Approximate values from a learned model.

We ran ML-r2SCAN on Sc3Ag3Sb4 (space group I-43d) and found that its static dielectric constant is 51.6.
We ran ML-r2SCAN+rVV10 on Bi and Si on each other's sites in CoSi2Bi (space group Immm, no. 71) (charge: 0) and found that its energy to exchange two nearby atoms is 1.59 eV.
We ran ML-HSE06 on YScTe2 (space group P3m1) and found that its estimated band gap is 0.00 eV.
When Cs3ScV2O8 (space group P-1, no. 2) is calculated with ML-r2SCAN, the bulk modulus is 35.7 GPa.
We ran ML-r2SCAN+rVV10 on IrZn2Sb (space group P4/mbm, no. 127) and found that its estimated band gap is 0.00 eV.
When the (11-23) face of Rh2Te3 (space group R-3c, no. 167) is calculated with ML-r2SCAN, the surface energy is 0.63 J/m².
We ran ML-r2SCAN+rVV10 with HSE06 band edges on a tin substitutional on selenium in spinel MnSc2Se4 (at the chemical potential limit most favorable to the defect) (remark: further charges may be stable) and found that its formation energy with Fermi level in mid gap is 2.74 eV.
When the (101) face of tetragonal HfO2 (from the bulk band edges) is calculated with ML-r2SCAN, the ionization potential is 7.54 eV.